Machine-learning estimates, not calculations

[ML-r2SCAN+rVV10] magnesium germanium arsenide (001)/lanthanum fluorosulfide (001): work of separation = 0.75 J/m²
[ML-r2SCAN+rVV10] Immm V3B4(110) on I4/mcm Zr2Ni(101): work of separation = 4.1 J/m²
[ML-r2SCAN+rVV10] P63/mmc NiAs(10-11) on Fm-3m AgCl(110) (remark: this method failed a lab check: work of separation): work of separation = 1.18 J/m²
[ML-r2SCAN+rVV10] P63/mmc Be(10-11) on Fm-3m NaCl(100) (remark: this method failed a lab check: work of separation): work of separation = 0.34 J/m²
[ML-r2SCAN+rVV10] Ca4As2O(101)/KErTe2(10-11): work of separation = 0.95 J/m²
[ML-r2SCAN+rVV10] R-3m NaTmS2(0001) on Fm-3m Li2S(111): work of separation = 0.65 J/m²
[ML-r2SCAN+rVV10] AuSn4(001)/cubic carbon(111) (remark: this method failed a lab check: work of separation): work of separation = 2.77 J/m²
[ML-r2SCAN+rVV10] Fd-3m ZnGa2O4(111) on I4/m Ba2CaWO6(101): work of separation = 2.95 J/m²
[ML-r2SCAN+rVV10] tantalum(100)/tantalum disilicide (0001): work of separation = 4.57 J/m²
[ML-r2SCAN+rVV10] yttrium dodecaboride (110)/rhombohedral lanthanum aluminate (11-20) (remark: this method failed a lab check: work of separation): work of separation = 2.42 J/m²
[ML-r2SCAN+rVV10] iron(110)/Ti6Ge5(011): work of separation = 3.98 J/m²
[ML-r2SCAN+rVV10] tantalum(100)/SrAg5(10-10): work of separation = 2.85 J/m²